# Values estimated by a neural network for possibly hypothetical materials (not first-principles results)

compound  symmetry  case  method  remark  result
ZrTiO4  I41/a  Zr vacancy, in the growth that favours it most  ML-r²SCAN with HSE06 band edges  further charges may be stable  defect formation energy with EF halfway between the VBM and CBM 3.2 eV
AuIrS2  P63/mmc  -  ML-DFT-HSE06  -  estimated energy band gap 1.9 eV
NiSnO3  Pnma  -  ML-r²SCANh  -  εs 13
hexagonal Zn₃PdBa₃Si₂  No. 189  -  ML-DFT-r2SCAN  -  room-temperature resistivity 112 μΩ-cm